Estimates, from a fitted model

For each compound: ML-estimated hardness [GPa]; ML-estimated formation enthalpy [eV/atom]
TiCu2 = 3.40, -0.11
Pm-3m La0.04Ca0.96B6 = 26.8, -0.45
V0.91Mn0.09 = 4.19, -0.05
Fm-3m Mg2Ir6O = 7.9, -0.51
DyMnCu7Ge2 = 5.0, -0.23
Ni3Mo3Ge = 10.6, -0.20
CaZr4Si8 = 11.2, -0.72
Al5.2Co24.8Cu9.6Fe20.4Ni40 = 2.24, -0.13
Ti1.08Nb0.675Sb0.225Cr4.02 = 9.5, -0.07
Si2P2O = 7.7, -1.02
P63/mmc Ti2Al0.86Sn0.14C = 5.4, -0.75
Ti0.42W0.58C = 29.4, -0.53
Fm-3m NaPt2Pb = 2.15, -0.28
CuPt2Se3 = 2.09, -0.31
R-3m Ge4N = 6.5, 0.07
LiAg2As3O9 = 3.31, -1.34